All results below come from a machine-learned surrogate that estimates what the named method would give; none is a calculation or measurement. Some random noise has been added.

If you need the neutral-pair binding energy for anatase TiO2 containing Ta substituting for Ti and Si occupying one O site as nearest neighbours, ML-predicted HSE06 gives 0.5 eV.
The ML-predicted HSE06 number for the neutral-pair binding energy (positive when the pair is more stable than its separate neutral parts) of a complex of the Cl_i defect and Se occupying one O site at nearest-neighbour separation in wurtzite BeO is 0.8 eV.
The entry for the B interstitial and the Li_i defect on neighbouring sites in SnO2 records the ML-predicted HSE06 pair binding energy (energy of the isolated neutral defects minus that of the neutral pair) as 0.36 eV.
The entry for the nearest-neighbour pair of Bi substituting for N and As at a site normally held by Al in AlN records the ML-predicted HSE06 neutral-pair binding energy as about 0.89 eV.
The ML-predicted HSE06 neutral-pair binding energy for an interstitial O atom captured by a vacant Ga site in InGaZnO4 is 2.5 eV.
We report the ML-predicted HSE06 pairwise binding energy for a pair of adjacent defects in CdTe comprising the Ag_i defect and the Mn-on-Cd substitution (remark: all defects neutral) as about 0.29 eV.
The entry for monoclinic HfO2 containing C at a site normally held by O and a vacancy on the Hf sublattice as nearest neighbours records the ML-predicted HSE06 pairing energy (isolated neutral defects minus neutral pair, positive if bound) as 6.5 eV.
For a system consisting of a complex of one vanadium atom in an interstitial position and Mo at an interstitial site at nearest-neighbour separation in SrTiO3 (I4/mcm), the ML-predicted HSE06 binding energy (neutral pair relative to its separate neutral parts, positive if bound) is 2.4 eV.
The ML-predicted HSE06 defect-defect binding energy for the Li_W substitutional defect as a nearest neighbour of one Ta atom adsorbed on the sheet in monolayer WSe2 (remark: all defects neutral) is 5.0 eV.
For Ba on the Zn sublattice in the first coordination shell of a vacancy on the O sublattice in ZnO, ML-predicted HSE06 gives the complex binding energy (sum of the two neutral formation energies minus that of the neutral pair) as about 1.0 eV.
Using ML-predicted HSE06, we find that the neutral-state binding energy for Al on the B sublattice and the S interstitial in adjacent positions in the BN (P63/mmc) lattice is about 1.5 eV.
Density functional theory with ML-predicted HSE06 puts the complex binding energy (sum of the two neutral formation energies minus that of the neutral pair) for fluorite CaF2 containing an extra Zr atom between lattice sites and substitutional Cl on the F site as nearest neighbours at about 0.09 eV.
With the ML-predicted HSE06 functional, the defect binding energy (pair and separate parts all uncharged, positive means bound) for the nearest-neighbour pair of one vanadium atom in an interstitial position and H occupying one Te site in zinc-blende ZnTe works out to 2.0 eV.
